amorphous GeAsSe (atomic ratio Ge:As:Se = 7:42:51) was studied in ML-r2SCAN+D3 (remark: a learned potential made the glass), where its E_form equals -0.04 eV atom⁻¹.

amorphous Ge–Al–Mg–O (20.3 at.% Ge, 12.2 at.% Al, 4.4 at.% Mg and 63.2 at.% O) was studied in ML-r2SCAN (remark: a learned potential made the glass), where its E_form equals -2.50 eV atom⁻¹.

Within ML-r2SCAN, amorphous Mg–La–O (24.2 at.% Mg, 20.6 at.% La and 55.2 at.% O) (remark: a learned potential made the glass) is found to have an E_form of -3.07 eV atom⁻¹.

Within ML-r2SCAN, amorphous Si39Mg31La20Al10 oxide (remark: a learned potential made the glass) is found to have an E_form of -3.14 eV atom⁻¹.

Within ML-r2SCAN+D3, amorphous AsSbSeS (atomic ratio As:Sb:Se:S = 54:5:26:15) (remark: a learned potential made the glass) is found to have an E_form of 0.01 eV atom⁻¹.

amorphous Ga64Sc36 oxynitride with 40% N was studied in ML-r2SCAN (remark: a learned potential made the glass), where its E_form equals -1.98 eV atom⁻¹.

amorphous Ta–Sc–O (23.5 at.% Ta, 7 at.% Sc and 69.4 at.% O) was studied in ML-r2SCAN (remark: a learned potential made the glass), where its E_form equals -2.98 eV atom⁻¹.

Within ML-r2SCAN, amorphous Ta–Si–Y–O–N (13.8 at.% Ta, 12.1 at.% Si, 8.6 at.% Y, 53 at.% O and 12.4 at.% N) (remark: a learned potential made the glass) is found to have an E_form of -2.76 eV atom⁻¹.

Within ML-r2SCAN, amorphous Si54Sc37Ti9 oxynitride with 31% N (remark: a learned potential made the glass) is found to have an E_form of -2.57 eV atom⁻¹.

Within ML-r2SCAN+D3, amorphous GeTeSe (atomic ratio Ge:Te:Se = 31:22:47) (remark: a learned potential made the glass) is found to have an E_form of -0.10 eV atom⁻¹.

amorphous GaAsSbTeSe (atomic ratio Ga:As:Sb:Te:Se = 6:33:8:46:7) was studied in ML-r2SCAN+D3 (remark: a learned potential made the glass), where its E_form equals 0.02 eV atom⁻¹.

Within ML-r2SCAN, amorphous Al–Si–Sr–O (22.7 at.% Al, 12.9 at.% Si, 2.3 at.% Sr and 62.1 at.% O) (remark: a learned potential made the glass) is found to have an E_form of -3.07 eV atom⁻¹.